ML-r2SCAN+rVV10 gives an Ag(111) coating on LiTaO3(10−10) (remark: this method failed a lab check) a work of separation of 0.62 J/m². ML-r2SCAN predicts that 29.3Ta2O5–57.1SiO2–13.6La2O3 glass (mol%) (remark: a learned potential made the glass) has a formation energy of -3.10 eV/atom. ML-r2SCAN+rVV10 with HSE06 band edges predicts that PtCoO2(0001) on a TlAgTe(100) substrate (remark: this method failed a lab check) has an electron barrier of 0.16 eV. ML-RPBE gives the (0001) surface of La5Pd2Bi3Sb2 (P-6m2) an adsorption energy of H by RPBE of -0.49 eV. ML-r2SCAN gives Nb/Zn site exchange in monoclinic ZnNb2(P2O7)3 (P2_1/c) (charge: 0) an energy to exchange two nearby atoms of 1.89 eV. ML-r2SCAN gives amorphous Nb63B21Ta10Si6 oxide (remark: a learned potential made the glass) a static dielectric constant of 16.5. ML-r2SCAN gives amorphous Sb74Al19La7 oxynitride with 35% N (remark: a learned potential made the glass) a formation energy of -1.48 eV/atom. ML-r2SCAN predicts that Gd5As2O10Cl (C2/m) has an electron effective mass of 1.73 m_e. ML-r2SCAN predicts that Mg3CaNb2O9 (P-3m1) has an electronic permittivity of 4.12. ML-r2SCAN with HSE06 band edges predicts that N_i in triclinic C15H9I2N (P-1) (remark: further charges may be stable) has a transition level above valence band (+1/0) of 0.60 eV. ML-PBEsol predicts that Mg3Ga2Al3 (P-62m) has a resistivity at 300 K of 9.4 μΩ cm. ML-r2SCAN+D3 predicts that Ga22Te78 glass (remark: a learned potential made the glass) has a predicted gap without tail states of 0.95 eV.